Neural-network predictions for known or invented materials:

Task: estimate the ML-DFT-r2SCAN result for the (001) surface of CrIrPt2 (P4mm).
Answer: work function 5.18 eV

Q: What does ML-DFT-r2SCAN give for amorphous zinc germanium lanthanum oxide (Zn0.56Ge0.28La0.16O1.36) (remark: a learned potential made the glass)?
A: The static dielectric constant is 13.8.